Estimates, from a fitted model

For each compound: ML-estimated band gap [electron volts]; ML-estimated melting temperature [K]; ML-estimated heat conductivity [W/(m K)]; ML-estimated bulk modulus B [GPa]
TiSbRh: 1.44, 1800, 14.3, 139
Zn₀.₉₈Co₀.₀₂S: 3.61, 1800, 12.5, 77
Al2In2B4PtO14: 3.40, 1600, 6.0, 188
Cu₃V₃CaNa₃O₁₃: 1.91, 1300, 2.06, 76
BiSe₀.₂₅S₀.₇₅I: 1.42, 800, 0.62, 23.9
Zn₃Sn₂Rb₂S₈: 2.81, 1100, 1.11, 24.8
AgHgAsO3: 2.44, 800, 0.81, 48.2
SmCsSiSe₄: 2.66, 1300, 0.74, 21.7
Ga₃SrRb₄Se₉: 2.39, 1000, 0.61, 20.7
Cu2Sn0.8Si0.2S3 (space group Cc): 1.22, 1100, 1.73, 74
K2Zn2Mo3O12: 3.77, 1000, 1.69, 27.8
MgSm₂O₄: 5.15, 2300, 3.02, 139
ZnGa₁.₇Nd₀.₃Se₄: 2.43, 1400, 1.64, 45.4
V₂AlKO₇: 2.84, 1200, 2.27, 51
RbInI₂.₄Cl₀.₆ (space group C2/m, no. 12): 2.14, 590, 0.387, 13.6
W₂Li₇BrO₉: 4.39, 1200, 1.69, 59
PbTe₀.₆Se₀.₃₅O₀.₀₀₅S₀.₀₄₅: 0.29, 1200, 1.07, 44.3
Mg₂Er₃Na₉P₆O₂₆: 7.03, 1500, 1.85, 87
Ti₀.₉₇Rh₀.₀₃CoSb (space group F4̄3m, no. 216): 0.96, 1700, 18.9, 140
IrSO (space group P2₁/c, no. 14): 1.11, 1500, 15.6, 193
FeRb₃O₂: 1.65, 1000, 1.27, 30.6
GaFeGd₂S₆: 1.46, 1500, 1.41, 72
InKAs₂O₇: 4.14, 1400, 2.82, 55
Tm0.3Er0.7CrO3 (space group Pnma): 3.12, 2500, 3.13, 202
CuBi(GeSe3)2: 1.15, 880, 0.91, 35.1
RbGaSe2: 2.71, 1100, 1.47, 23.8
GeH6C2Se: 4.04, 340, 2.83, 7.8
SnTe₁.₉₇W₀.₀₃O₆: 3.97, 1100, 2.50, 36.6
Yb₂CN₂Cl₂: 3.25, 1400, 3.45, 52
CuCo₂CsSe₄: 0.56, 1100, 1.47, 34.5
LiNb0.13Ta0.87O3: 4.25, 1700, 3.68, 134
V₆Ca₈O₁₉: 0.76, 2000, 2.38, 156